Estimates for ideal, clean interfaces

crystal, method, remark, interfacial work of separation [J/m²]
tetragonal YSi₂ (103)/FePd (001) stack, surrogate r2SCAN+rVV10, -, 4.21
Pm-3m FeNi3(100) on Fm-3m Rb2SnCl6(100), surrogate r2SCAN+rVV10, this method failed a lab check: work of separation, 0.38
P63/mmc Ta4AlC3(0001) on Fd-3m YIr2(111), surrogate r2SCAN+rVV10, -, 4.41
Ta₂Si (101)–Li (110) interface, surrogate r2SCAN+rVV10, "this method has passed no lab check, and failed one on pairs that react", 2
ThRh₃ (100)/GdSb (100) stack, surrogate r2SCAN+rVV10, -, 3.7
RbTbS₂ (0001)/CrI₃ (0001) stack, surrogate r2SCAN+rVV10, -, 0.26
R-3c AlF3(10-14) on F-43m BeS(110), surrogate r2SCAN+rVV10, -, 1.11
K-terminated KMgF₃ (001)–Ir (001) interface, surrogate r2SCAN+rVV10, this method failed a lab check: a work of adhesion's change between two substrates, 0.42
WC (101̄0)/Y₂SiO₅ (101̄) stack, surrogate r2SCAN+rVV10, this method failed a lab check: work of separation, 0.91
MoB₂ (101̄4)/Sr₃As₄ (010) stack, surrogate r2SCAN+rVV10, this method failed a lab check: work of separation, 1.75
LaPd₃ (111)/HoTl (111) stack, surrogate r2SCAN+rVV10, -, 2.34
NbO (110)–Ni (111) interface, surrogate r2SCAN+rVV10, "this method has passed no lab check, and failed one on pairs that react", 3.33
In (110)/Hf₅Te₄ (110) stack, surrogate r2SCAN+rVV10, -, 0.96
R-3m KPrO2(10-14) on P3121 Te(10-10), surrogate r2SCAN+rVV10, -, 0.5
Fm-3m YH2(110) on I-42d CaGeN2(001), surrogate r2SCAN+rVV10, this method failed a lab check: work of separation, 2.01
BaAgP (101̄0)/MgTa₂O₆ (100) stack, surrogate r2SCAN+rVV10, -, 0.59
Pt₃Te₄ (0001)/V (100) stack, surrogate r2SCAN+rVV10, -, 2.17
Pm-3m FeNi3(100) on Pnma Ca2Sn(100), surrogate r2SCAN+rVV10, this method failed a lab check: work of separation, 1.9
CuAl (001)/HoRh (110) stack, surrogate r2SCAN+rVV10, -, 2.94
WC (112̄0)/B (101̄1) stack, surrogate r2SCAN+rVV10, this method failed a lab check: work of separation, 4.1
Fd-3m HfW2(100) on P4/mmm BaNb7O9(001), surrogate r2SCAN+rVV10, -, 2.36
CdSiAs₂ (101)/BaZnO₂ (011̄2) stack, surrogate r2SCAN+rVV10, -, 0.78
Cmcm HfTe5(010) on Cmc21 Cs2Se3(110), surrogate r2SCAN+rVV10, this method failed a lab check: work of separation, 0.25
Mo₃Ge (100)/TiS₃ (001) stack, surrogate r2SCAN+rVV10, this method failed a lab check: work of separation, 2.43
Hf₂Te (001)/YCrO₃ (001) stack, surrogate r2SCAN+rVV10, this method failed a lab check: work of separation, 1.56
Pm-3m NiAl(110) on Immm CsO(011), surrogate r2SCAN+rVV10, this method failed a lab check: work of separation, 0.48
LaRh (010)/Ni₃P (110) stack, surrogate r2SCAN+rVV10, -, 2.38
Ti₂N (111)/Li (100) stack, surrogate r2SCAN+rVV10, -, 1.8
Ir (111)/BeO₂H₂ (101) stack, surrogate r2SCAN+rVV10, this method failed a lab check: work of separation, 0.69
NiSb₂ (101)/Rh₂S₃ (100) stack, surrogate r2SCAN+rVV10, this method failed a lab check: work of separation, 1.69
TlBr (100)/Cu₂HgGeS₄ (001) stack, surrogate r2SCAN+rVV10, -, 0.34
IrO₂ (100)/CuS (0001) stack, surrogate r2SCAN+rVV10, -, 1.53